# A fitted model's guesses for real and hypothetical materials (not calculations)

ML-r²SCAN predicts that ZrMn₂Ni₉ [P4/mmm, no. 123] has a plasmonic quality −ε1/ε2 at 633 nm of 0.00. ML-r²SCAN predicts that SrSc₂Mg [P4/mmm, no. 123] has a plasmonic quality −ε1/ε2 at 633 nm of 0.41. ML-r²SCAN gives Ba₂MgAu₃Rh₄ [P4̄m2, no. 115] a plasmonic quality −ε1/ε2 at 633 nm of 0.20. ML-r²SCAN gives Pd₄GeSb [P4/m, no. 83] a plasmonic quality −ε1/ε2 at 633 nm of 0.18. ML-r²SCAN predicts that Ta₃Nb₂B₆ [Cmmm, no. 65] has a plasmonic quality −ε1/ε2 at 633 nm of 0.06. ML-r²SCAN predicts that Hf₈Ni₃Rh₃ [R3m, no. 160] has a plasmonic quality −ε1/ε2 at 633 nm of 0.04. ML-r²SCAN predicts that SrAu8In4 [I4/mmm] has a plasmonic quality −ε1/ε2 at 633 nm of 1.23. ML-r²SCAN gives Pt₆RhSn [P1̄, no. 2] a plasmonic quality −ε1/ε2 at 633 nm of 0.53.